Learned estimates of DFT results for known or invented materials:

compound & method & remark & ideal work of separation [J m-2] \\
\hline
Rh(001)/Ga$_{2}$O$_{3}$(0001) (corundum type) stack & ML-r2SCAN+rVV10 & this method failed a lab check & 1.68 \\
V(110)/MnP-structured IrSi(010) stack & ML-r2SCAN+rVV10 & this method failed a lab check & 5.05 \\
CuPd(110)/monazite-structured LaPO$_{4}$(001) stack & ML-r2SCAN+rVV10 & this method failed a lab check & 0.84 \\
Pt(111)/TaN-terminated TaN(11−21) (ε-TaN type) stack & ML-r2SCAN+rVV10 & this method failed a lab check & 3.92 \\
TiN(001)/O-terminated delafossite-structured PtCoO$_{2}$(0001) stack & ML-r2SCAN+rVV10 & this method failed a lab check & 2.96 \\
Ti(0001)/ilmenite-structured MgTiO$_{3}$(10−14) stack & ML-r2SCAN+rVV10 & this method failed a lab check & 2.70 \\
Sr(111) on Si-ended La2SiO5(010) (X1 oxyorthosilicate structure) & ML-r2SCAN+rVV10 & this method failed a lab check & 0.86 \\
Pb(111)/B-terminated aluminium diboride-structured ZrB$_{2}$(0001) stack & ML-r2SCAN+rVV10 & this method failed a lab check & 2.22 \\
Ir(001)/anti-rutile-structured Ti$_{2}$N(101) stack & ML-r2SCAN+rVV10 & this method failed a lab check & 4.89 \\
Cu$_{3}$Au(111)/Ti-terminated aluminium diboride-structured TiB$_{2}$(0001) stack & ML-r2SCAN+rVV10 & this method failed a lab check & 4.25 \\
RuAl(110)/Ga$_{2}$O$_{3}$(11−20) (corundum type) stack & ML-r2SCAN+rVV10 & this method failed a lab check & 1.99 \\
Ca(111)/wurtzite-structured BeO(10−10) stack & ML-r2SCAN+rVV10 & this method failed a lab check & 0.68 \\
Tl(0001) on Ti-ended Ti2SC(0001) (211 MAX structure) & ML-r2SCAN+rVV10 & this method failed a lab check & 2.44 \\
In(101)/fluorite-structured CdF$_{2}$(111) stack & ML-r2SCAN+rVV10 & this method failed a lab check & 0.53 \\
Mo(110) on BaO(110) (rock salt structure) & ML-r2SCAN+rVV10 & this method failed a lab check & 1.63 \\
Cu$_{3}$Au(111)/Co2Si-structured Ni$_{2}$Si(210) stack & ML-r2SCAN+rVV10 & this method failed a lab check & 3.16 \\